# Output of a DFT surrogate for materials that may not exist

1. AsBa4Cl4P3Sr4 [R-3m]: ML-r2SCAN+rVV10 mean electron effective mass 0.48 electron masses